Estimates for ideal, clean interfaces

ML-r²SCAN+rVV10 gives R-3m LiPb(01-12) on Ia-3 Mg3P2(110) (remark: this method failed a lab check: work of separation) a work of separation W_sep of 0.82 J m⁻².
ML-r²SCAN+rVV10 gives a ZrGeO4(112)/t-HfO2(101) stack a work of separation W_sep of 3.12 J m⁻².
ML-r²SCAN+rVV10 predicts that P63/mmc Ti2AlC(0001) on P-31c Ti6O(10-10) has a work of separation W_sep of 3.72 J m⁻².
ML-r²SCAN+rVV10 gives a TiGe2(111)/NbB2(0001) stack a work of separation W_sep of 3.94 J m⁻².